ML-r2SCAN+rVV10 gives Se54Te30Ge16 glass (remark: a learned potential made the glass) a Young's modulus of 15.6 GPa.